Machine-learning estimates, not calculations

ML-estimated r2SCAN+rVV10 run on Pm-3m HfIr3(110) on a P63/mmc PdTe(10-11) substrate finished: work of separation W_sep = 3.1 J/m^2
ML-estimated r2SCAN+rVV10 run on Fm-3m BaSe(100) on Pnma GaO2H(100) finished: work of separation W_sep = 0.6 J/m^2
ML-estimated r2SCAN+rVV10 run on Pm-3m YB6(111) on a R-3 MgPdF6(0001) substrate (remark: this method failed a lab check: work of separation) finished: work of separation W_sep = 3.8 J/m^2
ML-estimated r2SCAN+rVV10 run on Im-3m W(110) on P42/mnm RuO2(100) finished: work of separation W_sep = 4.9 J/m^2
ML-estimated r2SCAN+rVV10 run on P4/mbm YB4(001) on a R-3 Mo3Te4(10-11) substrate finished: work of separation W_sep = 2 J/m^2
ML-estimated r2SCAN+rVV10 run on P6/mmm ZrB2(10-11) on R-3m BaSiF6(11-20) (remark: this method failed a lab check: work of separation) finished: work of separation W_sep = 0.6 J/m^2
ML-estimated r2SCAN+rVV10 run on R-3m Y2C(0001) on an I-42m Zr3GeO8(101) substrate (remark: this method failed a lab check: work of separation) finished: work of separation W_sep = 2.4 J/m^2
ML-estimated r2SCAN+rVV10 run on P6/mmm ScB2(11-20) on Cmcm InPO4(011) (remark: this method failed a lab check: work of separation) finished: work of separation W_sep = 1.9 J/m^2
ML-estimated r2SCAN+rVV10 run on R-3c LaAlO3(10-11) on a P-3m1 La2O3(0001) substrate finished: work of separation W_sep = 1.1 J/m^2
ML-estimated r2SCAN+rVV10 run on P63/mmc TaS2(0001) on P-3m1 HfS2(0001) (remark: this method failed a lab check: work of separation) finished: work of separation W_sep = 0.3 J/m^2
ML-estimated r2SCAN+rVV10 run on Fd-3m HfMo2(100) on a C2/c Cu6Sn5(001) substrate finished: work of separation W_sep = 3.6 J/m^2
ML-estimated r2SCAN+rVV10 run on Pm-3m ScPt3(100) on P63/mmc Ta2GaC(0001) finished: work of separation W_sep = 6.1 J/m^2
ML-estimated r2SCAN+rVV10 run on Cmcm TiSi2(021) on a Pm-3n V3Si(100) substrate finished: work of separation W_sep = 3.7 J/m^2
ML-estimated r2SCAN+rVV10 run on R-3m PtTe(0001) on a Fm-3m Pb(100) substrate finished: work of separation W_sep = 0.8 J/m^2
ML-estimated r2SCAN+rVV10 run on Fm-3m HfN(100) on Cmcm YSi(010) finished: work of separation W_sep = 1.3 J/m^2
ML-estimated r2SCAN+rVV10 run on F-43m CdSe(111)A on a Fm-3m GeTe(111) substrate finished: work of separation W_sep = 0.6 J/m^2
ML-estimated r2SCAN+rVV10 run on Pm-3m LaCd(100) on a F-43m AlSb(100) substrate (remark: this method failed a lab check: work of separation) finished: work of separation W_sep = 2.1 J/m^2
ML-estimated r2SCAN+rVV10 run on Im-3m W(110) on a P-3m1 Mg3Sb2(10-11) substrate (remark: this method failed a lab check: work of separation) finished: work of separation W_sep = 2.2 J/m^2
ML-estimated r2SCAN+rVV10 run on Fm-3m Rh2P(110) on a F-43m ZnS(100) substrate (remark: this method failed a lab check: work of separation) finished: work of separation W_sep = 1.4 J/m^2
ML-estimated r2SCAN+rVV10 run on Fm-3m TaN(100) on a R-3m Ti8C5(01-12) substrate finished: work of separation W_sep = 4.5 J/m^2
ML-estimated r2SCAN+rVV10 run on Cmcm Zr3AlN(001) on Ccce AuSn4(001) finished: work of separation W_sep = 2.1 J/m^2
ML-estimated r2SCAN+rVV10 run on P63/mmc Ti(0001) on a Pm-3m LaZn(100) substrate finished: work of separation W_sep = 3.2 J/m^2
ML-estimated r2SCAN+rVV10 run on Pnnm NiSb2(010) on Pm-3m CoGa(110) finished: work of separation W_sep = 1.7 J/m^2
ML-estimated r2SCAN+rVV10 run on Ir(111) on LaScO3(010) (orthorhombic perovskite structure) (remark: this method failed a lab check: a work of adhesion's change between two substrates) finished: work of separation W_sep = 1.5 J/m^2